Machine-learning estimates, not calculations

surrogate DFT-HSE06 gives Sn(i) diffusion in rhombohedral LaAlO3 (q = +4) a migration barrier of 2.16 eV.